Approximate values from a learned model for real and hypothetical materials (not simulated directly)

At the ML-r²SCAN level, MgHf2Au6 (P6/mmm) shows an interband contribution to ε2 at 1.5 eV of 19.
At the ML-r2SCAN+rVV10 level, C4H4N8 (P2_1/c) shows a C12 of 11 GPa.
According to ML-r²SCAN, Pt3TaAs8 (P4/mmm) has a hyperbolic spectral bandwidth Δ(ħω) of 0.00 eV.
At the ML-PBEsol+U level, LaIrVO6 (P312) shows a frequency of the highest polar LO mode of 700 1/cm.
According to ML-r2SCAN+rVV10, ordered Zr0.75Ti0.25O2 (R-3m) has a gap to the next-higher conduction band of 0.1 eV.
At the ML-r2SCAN+U and HSE06 level, MgTe2O6 (Pmn2_1) shows a max. thickness-mode k² of 5.4 %.
According to ML-r2SCAN+rVV10, trigonal CaZn2As2(10-11) on top of α-Mg3Sb2(10-11) has a minimum interfacial distance of 2.6 Å.
At the ML-r2SCAN+rVV10 with HSE06 band edges level, Si at the Sb position in ordered Ba1.5Sr1.5SbN (P6_3/mmc) (growth conditions giving the lowest defect formation energy) (remark: further charges may be stable) shows a formation energy E_f of the defect with charge 0 for a Fermi level at the top of the valence band of 1.4 eV.